Output of a DFT surrogate for real and hypothetical materials (not first-principles results)

[ML-r²SCAN] As2 Ba1 Co1 S5 [I4/mcm, No. 140] (remark: without LO-TO splitting): highest phonon wavenumber at q = 0 (without LO–TO splitting) = 421 cm-1
[ML-r2SCAN+rVV10] Fe1 P4 Si2 [Pnnm, No. 58] (remark: without LO-TO splitting): highest phonon wavenumber at q = 0 (without LO–TO splitting) = 542 cm-1